Approximate values: calculated results with some random noise added.

The conduction band offset Ec(ZnS) − Ec(InGaP2) obtained with approximate r2SCAN+rVV10 with HSE06 band edges for the hexagonal ZnS(10-10) [4H polytype]/InGaP2(001) [zincblende (100)] heterojunction is 0.84 eV.
The approximate HSE06 + spin-orbit coupling data give the conduction band offset Ec(In0.4375Al0.5625P) − Ec(Al0.75Ga0.25P0.6875Sb0.3125) for Al0.75Ga0.25P0.6875Sb0.3125/InxAl1−xP (x = 0.4375) grown on GaAs(001) as about -0.03 eV.
Approximate r²SCAN E_seg (relative to bulk GaSb) for interfacial Sb-site N in the InAs/GaSb(001) heterostructure (1.33×10¹⁴ per cm²): about -0.36 eV.
For the conduction band offset Ec(WSeS) − Ec(Mo0.5W0.5Se2) of a bilayer with WSeS on top of MoxW1−xSe2 (x = 0.5), approximate r2SCAN+rVV10 with HSE06 band edges yields -0.1 eV.
Within the approximate r2SCAN+rVV10 with HSE06 band edges approximation, the valence band offset Ev(BaMoO4) − Ev(KI) for the BaMoO4(001)/KI(100) heterojunction takes the value about -2.16 eV.
[approximate r²SCAN] The E_seg (relative to bulk Si0.75Ge0.25) for Sn in place of Ge or Si at the interface of Si0.75Ge0.25 on Si(001) (1.69×10¹⁴ per cm²) (remark: the alloy is an ordered stand-in) is about 0.02 eV.
In the case of tellurium substituted for germanium or silicon at the interface of Si0.75Ge0.25 grown on Si(001) (1.69×10¹⁴ per cm²) (remark: the alloy is an ordered stand-in), the ΔE (substituting for Si in Si0.75Ge0.25 atomic layer 2, relative to the main interface site) from approximate r²SCAN is about 0.01 eV.
For a system consisting of a Ga–Ta defect pair (Ga_Zr–Ta_Zr) in monoclinic zirconium dioxide (remark: some electrons of Ga_Zr–Ta_Zr(-3) may be the host's own), the approximate HSE (−3/−1) thermodynamic transition level below the conduction band edge is 0.06 eV.
For a system consisting of Ga- or In-site Si at the In0.25Ga0.75As-on-GaAs(001) interface (0.78×10¹⁴ per cm²), the approximate r²SCAN E_seg (relative to bulk GaAs) is 0.0 eV.
Checked the approximate r2SCAN+rVV10 with HSE06 band edges conduction band offset Ec(InSe) − Ec(La2O2S) for the InSe(0001) (P-6m2)/La2O2S(0001) heterojunction and got -3.0 eV.
